Predictions of a model fitted to DFT for materials that may not exist (not calculations):

## CaBe2Ge3N6 in P21/c
ML-r2SCAN+U+rVV10 results
valence-band hole effective mass: 1.94 mₑ

## AcSnSbO6 in P-31c
ML-r²SCAN results
valence-band hole effective mass: 3.8 mₑ

## C38H32Cl4Si2 in P-1
ML-r2SCAN+rVV10 results
valence-band hole effective mass: 8.6 mₑ

## BaGe2P2 in P42mc
ML-r²SCAN results
valence-band hole effective mass: 0.39 mₑ

## C31H24Ta9O in P1
ML-r2SCAN+rVV10 results
valence-band hole effective mass: 5.3 mₑ

## Mg2InVN4 in I-42m
ML-r2SCAN+rVV10 results
valence-band hole effective mass: 1.44 mₑ

## RbCeS2 in R-3m
ML-r2SCAN+rVV10 results
valence-band hole effective mass: 46 mₑ

## KRb3Br4 in Cmmm
ML-r2SCAN+rVV10 results
valence-band hole effective mass: 3.02 mₑ